Surrogate-model predictions for known or invented materials (not calculations):

compound & space group & theory & SOC-corrected formation energy [eV per atom] \\
\hline
Mg$_7$Cu$_8$NiPd$_4$Au$_{28}$ & P4/mmm, no. 123 & ML-r2SCAN & -0.3 \\